Estimates, from a fitted model

# ML-estimated electron effective mass [m0]; ML-estimated Young's modulus [GPa]; ML-estimated incompressibility [GPa]
Na2CrH4O6: 6.5, 36, 29
MgTa2S4: 0.64, 140, 100
CdH2 [P3m1, No. 156]: 0.413, 36, 27
Ca6HfS8: 0.80, 90, 58
TiIn2Pb2I2O6: 1.11, 55, 44
KTa0.7Nb0.3O3: 0.70, 240, 160
Zn0.91Cd0.09Se: 0.140, 72, 63
KCdSb [P63/mmc]: 0.066, 37, 25
CsCdAs: 0.104, 38, 24
ZnSi2: 0.322, 120, 80
Ag3VSe4: 2.40, 24, 24
Be0.023Cd1.127Fe1.7Sn0.15O4: 8.0, 140, 160
AlZnInO4 [R-3m, No. 166]: 0.300, 200, 180
Pb0.49Sn0.51Se: 0.078, 63, 48
CdIn2As2Ag2S8: 0.57, 42, 34
Cd1.45In1.06Sc0.04Zr0.45O4: 0.239, 140, 160
BaAg2Sn0.01Ge0.99S4: 0.287, 46, 45
Ba0.7416Sn0.2884Te: 0.419, 45, 30
SeS3: 0.90, 18, 11
ErHBr2: 0.92, 45, 29
Ba2LiIO6: 0.64, 120, 90
Cd1.11Sr0.04Co1.7Sn0.15O4: 1.42, 160, 190
KCrTe2 [R-3m, No. 166]: 0.457, 53, 36
HgSc2Se4: 0.163, 56, 69
MnBr: 2.31, 31, 23
Ba2.8Ca0.2P4: 0.81, 56, 41
RbGd0.3Nd0.7Se2: 0.59, 53, 36
LiCrSe2: 0.85, 79, 52
Cs3GaCl6: 0.74, 15, 13
MgHCl: 0.465, 43, 24
HfS2Cl12: 2.65, 14, 9
CsIn5Mo2S12: 1.37, 51, 35